Surrogate-model predictions for materials that may not exist (not first-principles results).

Q: What does ML-r2SCAN with HSE06 band edges give for a Mn substitutional on Ta in monoclinic yttrium orthotantalate (space group C2/c) (remark: further charges may be stable)?
A: The transition level above valence band (0/-1) is 1.8 eV.

Q: What does ML-DFT-r2SCAN give for monoclinic TeCl (space group C2/m)?
A: The predicted band gap is 1.1 eV.

Q: What does ML-DFT-r2SCAN give for tetragonal La2HfIn9 (space group P4/mmm)?
A: The energy of formation is -0.5 eV/atom.

Q: What does ML-DFT-r2SCAN give for tetragonal Pb2ZrO4 (space group P42/mbc)?
A: The mean lattice thermal conductivity with one isotope of each element at 300 K by the Boltzmann equation in r2SCAN is 2.6 W/(m K).

Task: estimate the ML-DFT-r2SCAN result for a neutral vacant N site in trigonal Ho3AlAgTe2N2 (space group P3m1) (N-rich chemical potentials).
Answer: defect formation energy 4.2 eV

Q: What does ML-r2SCAN+rVV10 give for KRb2TlRe4Te10 (space group R3) (temperature: 300)?
A: The mean lattice thermal conductivity with one isotope of each element at 300 K by the Boltzmann equation in r2SCAN is 0.24 W/(m K).

Q: What does ML-DFT-HSE06 give for the (001) surface plane of orthorhombic zinc selenate (space group Pnma) (from the bulk band edges)?
A: The ionization energy is 9.5 eV.

Task: estimate the ML-DFT-r2SCAN result for monoclinic Na2Ca2CdPt3O10 (space group C2/c).
Answer: electronic permittivity by r2SCAN 5.1

Task: estimate the ML-r2SCAN+rVV10 result for a-Si:H (92 at.% Si and 8 at.% H, density 2.382 g/cm³) (remark: a learned potential made the glass).
Answer: Young's modulus 114 GPa

Q: What does ML-r2SCAN+rVV10 give for monoclinic NbS2Br2 (space group C2/m) (at a temperature of 300 K)?
A: The isotopically pure lattice thermal conductivity is 5 W/(m K).

Q: What does ML-HSE06 + spin-orbit coupling give for the In0.625Ga0.375As0.25P0.75/GaSb heterojunction, strained to In0.81Al0.19As (001) (remark: this method failed a lab check)?
A: The hole barrier from the first layer into the second is -0.8 eV.

Task: estimate the ML model of the study of a defect (r2SCAN+rVV10, against HSE06's band edges) result for Sb on Se's site in CdInSbSe (space group R3m) (remark: further charges may be stable).
Answer: defect's formation energy in mid-gap, under the growth that favours it 0.3 eV

Task: estimate the ML-DFT-r2SCAN result for rhombohedral Y4AuZn2Ge (space group R-3m).
Answer: predicted band gap 0.0 eV

Task: estimate the ML-r2SCAN+rVV10 result for the (041) surface of Er5Sn2Te2 (space group Cmce).
Answer: surface energy 1.0 J/m2

Q: What does ML-r2SCAN+rVV10 give for Ge and Sb on each other's sites in Sc4GeSb3 (space group I4/mmm) (charge: 0)?
A: The energy to exchange two nearby atoms is 0.1 eV.

Task: estimate the ML-r2SCAN+rVV10 result for ThH2Br2 (space group R-3m).
Answer: shear modulus 17 GPa

Q: What does ML-r2SCAN+rVV10 give for W(110) on SrMoO4(001) (scheelite structure) (remark: this method failed a lab check)?
A: The work of separation is 1.6 J/m².

Task: estimate the ML-r2SCAN with HSE06 band edges result for a Tl substitutional on Pb in monoclinic SrPbSiO5 (space group C2/c) (at the allowed chemical potentials that minimize its formation energy) (remark: further charges may be stable).
Answer: formation energy with Fermi level in mid gap 1.1 eV

Q: What does ML-r2SCAN+rVV10 give for monoclinic Hf5Zr5TaNbC6N6 (space group C2/m)?
A: The energy of formation is -1.5 eV/atom.

Task: estimate the ML-RPBE result for the (0001) surface plane of trigonal GaTiS3Cl (space group P-3m1).
Answer: adsorption energy of CO by RPBE -0.1 eV

Q: What does an ML model of a dielectric-dependent hybrid + spin-orbit coupling give for the β-(AlxGa1−x)2O3 (x = 0.375)/β-(AlxIn1−x)2O3 (x = 0.75) heterojunction, strained to β-AlGaO3 (001) (remark: this method failed a lab check)?
A: The electron barrier from the first layer into the second is 0.1 eV.

Q: What does ML-DFT-r2SCAN give for hexagonal RbHf2TaN4 (space group P63mc)?
A: The predicted band gap is 0.0 eV.

Task: estimate the ML-DFT-r2SCAN result for the (310) surface plane of tetragonal MnZn4 (space group I4/m).
Answer: work function 4.4 eV

Q: What does ML-DFT-r2SCAN give for SrMg2CrN4 (space group Pmn21)?
A: The mean electron mass is 3 m_e.

Q: What does ML-r2SCAN+rVV10 with HSE06 band edges give for the AuIn2(111)/WS2 monolayer junction (remark: this method failed a lab check)?
A: The electron barrier is 0.6 eV.

Q: What does ML-r2SCAN+rVV10 with HSE06 band edges give for a bcc W(110)/Sb2Se3(100) stack (remark: this method failed a lab check)?
A: The electron barrier is 0.8 eV.

Task: estimate the ML-r2SCAN+rVV10 result for a-SiB:H (31 at.% Si, 39 at.% B and 30 at.% H, density 2.065 g/cm³) (remark: a learned potential made the glass).
Answer: formation energy 0.1 eV/atom

Q: What does ML-DFT-r2SCAN give for the (0001) surface plane of rhombohedral BeZrO3 (space group R-3c) (from the bulk band edges)?
A: The ionization energy is 7.5 eV.

Task: estimate the ML-DD-RSH-CAM result for a Ge-on-N antisite in tetragonal CaN2Ge2 (space group I4/mcm) (remark: further charges may be stable).
Answer: transition level above valence band (+1/0) 0.6 eV

Task: estimate the ML-DFT-r2SCAN result for tetragonal TaCr2Ni2P9Rh4 (space group P4mm).
Answer: shear modulus 85 GPa

Q: What does ML-DFT-HSE06 give for tetragonal Fr2YbBr4 (space group I4/mmm)?
A: The predicted band gap is 2.5 eV.

Task: estimate the ML-r2SCAN+rVV10 result for orthorhombic Li5AsO (space group Pna21) (remark: without LO-TO splitting).
Answer: top optical phonon 627 cm-1